In place of calculations or measurements, all entries below give a machine-learned model's estimate of what the named method would yield. Some random noise has been added.

The segregation energy (energy change on moving the dopant from inside the semiconductor to its most stable interface site) for the Zn_Si substitutional defect at the plane of contact between Hf5Si3 and Si (111) (remark: an idealized interface), according to surrogate DFT-r2SCAN, is -1.53 eV.
Within surrogate DFT-r2SCAN, the interfacial segregation energy for the P_Si substitutional defect at an interface site in the Co/Si (001) stack (remark: an idealized interface) comes to -1.09 eV.
With exchange and correlation described by surrogate DFT-r2SCAN, the segregation energy (best interface site versus semiconductor bulk, negative values favour pile-up) for an interface between TiAl3 (D022) and Si (111) containing the As-on-Si substitution (remark: an idealized interface) is -0.9 eV.
The interface segregation energy (referenced to the dopant inside the semiconductor, negative if the best interface site attracts it) that surrogate DFT-r2SCAN assigns to the Ag interstitial located at the Si (111)/NbPt2 boundary (remark: an idealized interface) is -2.8 eV.
The surrogate DFT-r2SCAN functional places the segregation energy per dopant atom for the NbCr2/Si (001) heterointerface hosting an interstitial Ni atom (remark: an idealized interface) at about -2.0 eV.
Within surrogate DFT-r2SCAN, the interfacial segregation energy for the In_Ge substitutional defect at the interface of Ge (001) with an overlayer of Bi (remark: an idealized interface) comes to -0.5 eV.
For the interface segregation energy for substitutional In on the Ge site in the interfacial region of Ni3Si/Ge (110) (remark: an idealized interface), the surrogate DFT-r2SCAN value is -1.01 eV.
Surrogate DFT-r2SCAN predicts the dopant segregation energy for B on the Si sublattice at an interface site in the Nb4N5 (relaxed from COD 1539323)/Si (001) stack (remark: an idealized interface) to be about -0.58 eV.
What does surrogate DFT-r2SCAN give for the segregation energy (negative when the best interface site is more stable than a site inside the semiconductor) of one N atom in place of a host Si atom sitting between the GdSi film and the Si (110) surface (remark: an idealized interface)? about -3.05 eV.
Note that the surrogate DFT-r2SCAN dopant segregation energy for an extra C atom between lattice sites at the SiO1.22N0.52/SiGe (001) interface (remark: an idealized interface; a learned potential made the glass) is -1.5 eV.
Property: segregation energy (energy change on moving the dopant from inside the semiconductor to its most stable interface site); system: the Se-on-Si substitution at the junction of Pt2Si and SiGe (110) (remark: an idealized interface); surrogate DFT-r2SCAN value: -1.59 eV.
Next is Ru at an interstitial site where Ho0.7Si0.3O1.41N0.16 meets Ge (001) (remark: an idealized interface; a learned potential made the glass), where surrogate DFT-r2SCAN puts the best-site segregation energy (interface minus semiconductor interior) at -1.4 eV.
The interfacial segregation energy (energy at the preferred interface site, taking the semiconductor interior as zero) that surrogate DFT-r2SCAN assigns to Mg at a site normally held by Si located at the Si (111)/Sr boundary (remark: an idealized interface) is about -3.6 eV.
At the surrogate DFT-r2SCAN level, the segregation energy (minimum dopant energy over interface sites minus its energy within the semiconductor) for an interface between ScGe (CrB type) and Si (001) containing Zn occupying one Si site (remark: an idealized interface) is -2.1 eV.
Evaluating the solute segregation energy (energy with the dopant at its preferred interface site less that with it in the semiconductor) for a single B atom replacing Si placed at the Cu3Se2 (relaxed from COD 9009856)-on-Si (110) interface (remark: an idealized interface) with surrogate DFT-r2SCAN gives -0.7 eV.
The short answer is that the surrogate DFT-r2SCAN interface segregation energy (referenced to the dopant inside the semiconductor, negative if the best interface site attracts it) for the Bi-on-Ge substitution at the interface that Ge (110) forms with WSi2 (remark: an idealized interface) is about -0.9 eV.
When NiSi2 on Ge (111) with an extra Zr atom between lattice sites at the interface (remark: an idealized interface) is treated with surrogate DFT-r2SCAN, the interfacial segregation energy is -2.4 eV.
The surrogate DFT-r2SCAN result for the interface segregation energy of Sn substituting for Si at the interface of PdSn4 (relaxed from COD 1536196) on Si (110) (remark: an idealized interface) is -0.2 eV.
